# Learned estimates of DFT results (not first-principles results)

ML-HSE06 hybrid DFT run on Mg₂SbN₃ in #36, rhodium atom occupying an antimony lattice site (RhSb) (remark: further charges may be stable) finished: acceptor ionization energy (0/-) = 1.8 eV
ML-r2SCAN+rVV10 run on amorphous germanium-antimony-selenium (18 at.% Ge, 47 at.% Sb and 35 at.% Se) (remark: a learned potential made the glass) finished: gravimetric density = 5.4 g cm⁻³
ML-RPBE run on MgCa₂AsN in #123, (101) face finished: H adsorption energy (RPBE) = -0.4 eV
ML-r2SCAN+U+rVV10 and HSE06 run on Ba2MnBr6 in P21/c finished: ion-clamped dielectric constant = 3.4
ML-r2SCAN meta-GGA run on AlZn₂Mg in #63 finished: modulus of rigidity (G) = 35 GPa
ML-r2SCAN+rVV10 run on Ti10H8CoN8O2 in P-1 finished: predicted E_gap = 0.0 eV
ML-r2SCAN+rVV10 with HSE06 band edges run on LaGaO₃ (001) (Pnma) deposited on InSb (110) (F4̄3m) finished: valence-band edge of LaGaO₃ above that of InSb = -3.3 eV
ML-HSE06 hybrid DFT run on Bi₂PdF₁₁ in #72 finished: predicted E_gap = 0.1 eV